Values estimated by a neural network for real and hypothetical materials (not calculations)

ML-r2SCAN meta-GGA gives AlNb4C2Se (P-6m2) a bulk modulus of 187 GPa.

ML-r2SCAN+rVV10 with HSE06 band edges predicts that monolayer MoSe2 on TiTe2 (remark: this method failed a lab check) has an electron barrier height of 1.15 eV.

ML-r2SCAN meta-GGA gives a RhW electrode on a-ZrO2 (remark: a learned potential made the glass; this method failed a lab check) an effective work function (EWF) of 4.31 eV.

ML-r2SCAN meta-GGA predicts that C3I2F (C2/m) has an estimated E_g of 2.56 eV.